Properties predicted by machine learning for materials that may not exist.

- amorphous Co69Ba31 oxynitride with 33% N: ML-r2SCAN+rVV10 (remark: a learned potential made the glass) Young's modulus E 57 GPa